Estimates for ideal, clean interfaces

Task: estimate the ML-estimated r2SCAN+rVV10 result for the CoSi(001) (FeSi type)–Al₃Sc(111) interface (remark: this method has passed no lab check, and failed one on pairs that react).
Answer: ideal work of separation (W_sep) 3 J m⁻²

Q: What does ML-estimated r2SCAN+rVV10 give for Ta₃Al₂C(100) on a Mo₃Te₄(10-11) substrate?
A: The separation work is 2.4 J m⁻².

Q: What does ML-estimated r2SCAN+rVV10 give for CaAg(001) on a SiO₂(100) (P4₁2₁2) substrate (remark: this method failed a lab check: work of separation)?
A: The separation work is 2.6 J m⁻².

Task: estimate the ML-estimated r2SCAN+rVV10 result for R-3c Ni3C(01-12) on Pm-3m ScPt(110).
Answer: separation work 3.7 J m⁻²

Task: estimate the ML-estimated r2SCAN+rVV10 result for Cd(0001) on an AlAs(111)A substrate (remark: this method failed a lab check: work of separation).
Answer: separation work 0.9 J m⁻²

Task: estimate the ML-estimated r2SCAN+rVV10 result for the Si₃N₄(0001) (α-silicon nitride structure)–Zr(0001) interface (remark: this method failed its lab check).
Answer: ideal work of separation (W_sep) 3.3 J m⁻²

Task: estimate the ML-estimated r2SCAN+rVV10 result for Ni₃S₂(10-11) on a HfB₂(0001) substrate.
Answer: separation work 3.9 J m⁻²

Task: estimate the ML-estimated r2SCAN+rVV10 result for Pm-3m NdZn(100) on Pmmn Cu3Al(100).
Answer: separation work 2.4 J m⁻²

Task: estimate the ML-estimated r2SCAN+rVV10 result for the Ti₅Si₃(10−10) (Mn5Si3 type)–La(111) interface (remark: this method has passed no lab check, and failed one on pairs that react).
Answer: ideal work of separation (W_sep) 2.7 J m⁻²

Task: estimate the ML-estimated r2SCAN+rVV10 result for Pm-3n Mo3Si(111) on F-43m BAs(111)A (remark: this method failed a lab check: work of separation).
Answer: separation work 3.6 J m⁻²

Q: What does ML-estimated r2SCAN+rVV10 give for LaRh₂(110) on a cubic La(100) substrate?
A: The separation work is 3.4 J m⁻².

Q: What does ML-estimated r2SCAN+rVV10 give for YNi₂(111) on a Cu₂HgSiTe₄(001) substrate (remark: this method failed a lab check: work of separation)?
A: The separation work is 2.6 J m⁻².

Q: What does ML-estimated r2SCAN+rVV10 give for TaSb₂(20-1) on a NbP(001) substrate?
A: The separation work is 2.9 J m⁻².

Task: estimate the ML-estimated r2SCAN+rVV10 result for Sc(0001) on LaGaO3(010) (orthorhombic perovskite structure) (remark: this method failed a lab check: a work of adhesion's change between two substrates).
Answer: ideal work of separation (W_sep) 4.8 J m⁻²

Q: What does ML-estimated r2SCAN+rVV10 give for PtS(101) on a Rb₂O(110) substrate?
A: The separation work is 1.1 J m⁻².

Q: What does ML-estimated r2SCAN+rVV10 give for CaCN₂(01-12) on a Ca₃GeO(121) substrate?
A: The separation work is 0.9 J m⁻².